Within ML-DD-RSH-CAM, the point defect Ir_K in IrLiK3O4 (C2/c, monoclinic) (remark: further charges may be stable) is found to have a trap level Et − Ev (1-/0) of 3.65 eV.
The point defect Ru_Nb in Nb2Ca4O9 (P21/c, monoclinic) was studied in ML-r2SCAN with HSE06 band edges (remark: further charges may be stable), where its trap level Et − Ev (1-/0) equals 2.55 eV.
The point defect V_Te in TaCu2AgTe2Se2 (Cmm2, orthorhombic) was studied in ML-r2SCAN with HSE06 band edges (remark: further charges may be stable), where its trap level Et − Ev (1-/0) equals 1.68 eV.
Within ML-DD-RSH-CAM, the point defect N_Se in Hg3Se2Cl2 (I213, cubic) (remark: further charges may be stable) is found to have a trap level Et − Ev (1-/0) of 2.31 eV.